Surrogate-model predictions

ML-predicted r2SCAN+rVV10 run on Pb(111) on TiC(001) (rock salt structure) (remark: this method has passed no lab check, and failed one on pairs that react) finished: work of separation (WoS) = 1.12 J m-2